Surrogate-model predictions

surrogate HSE06 gives I on P's site next to Sn on Ga's site in zinc-blende GaP (F-43m) a binding energy with the Fermi level at the conduction band's bottom of 0.21 eV. ML-estimated HSE06 gives a complex of La at a site normally held by B and the H interstitial at nearest-neighbour separation in c-BN a binding energy evaluated at the valence band's top of 0.64 eV. estimated HSE06 predicts that the nearest-neighbour configuration of Ga occupying one N site and substitutional Cd on the Ga site in wurtzite GaN (remark: shallow levels aren't counted) has a 0/-1 thermodynamic level (from VBM) of 2.62 eV. ML-HSE06 gives Hf in place of one Si atom beside Cd substituting for Si in β-Si3N4 (remark: shallow levels aren't counted) a transition level above valence band (0/-1) of 0.94 eV. ML-estimated HSE06 predicts that interstitial Co as a nearest neighbour of S on the Si sublattice in silicon (remark: shallow levels aren't counted) has a transition level for +1/0 relative to the VBM of 1.01 eV. estimated HSE06 predicts that F on O's site next to O on Zn's site in wurtzite ZnO (P63mc) (remark: shallow levels aren't counted) has a +2/+1 ionization level above the VBM of 0.58 eV. surrogate HSE06 predicts that interstitial Li next to a single Ge atom replacing C in diamond (C) has a stabilization energy of the pair in Ge_C(0) + Li_i(0) → Ge_C–Li_i(0) of 0.67 eV. ML-predicted HSE06 predicts that a complex of an indium atom occupying a tin site and interstitial cobalt in α-SnO (P4/nmm) has an energy gain upon In_Sn(-1) + Co_i(+2) → In_Sn–Co_i(+1) of 0.66 eV. surrogate r2SCAN predicts that Te_O–V_O pair in the 0 charge state in La2O3 (hexagonal) has a kinetic barrier to long-range diffusion of 3.04 eV. estimated HSE06 gives an extra Cr atom between lattice sites adjacent to the F-on-N substitution in Si2N2O (Cmc21) (remark: shallow levels aren't counted) a transition level above valence band (+4/+3) of 0.1 eV. ML-estimated HSE06 gives the As_O-V_O pair in cubic In2O3 a fixed-charge binding energy for As_O(+3) + v_O(+2) → As_O–v_O(+5) of -1.08 eV. ML-HSE06 predicts that a single Fe atom replacing Hf and Mg at a site normally held by Hf side by side in monoclinic HfO2 has a binding energy (positive if they attract) (between neutral defects) of 0.7 eV. estimated HSE06 gives a complex of a vacancy on the Ga site and a Cr_i interstitial in InGaZnO4 (P2/m) (an ordered alloy) an association energy for v_Ga(-3) + Cr_i(+2) → v_Ga–Cr_i(-1) of 4.53 eV. ML-estimated HSE06 predicts that interstitial B [+3] in cuprite Cu2O has a migration energy of 0.92 eV. ML-predicted HSE06 gives In on Al's site next to Li on Al's site in wurtzite AlN a binding energy, neutral complex from neutral partners of 0.08 eV. ML-predicted HSE06 predicts that a nearest-neighbor pair of strontium in place of one silicon atom and hafnium at a silicon site in low quartz (SiO2) has a binding energy for all-neutral constituents of 1.16 eV.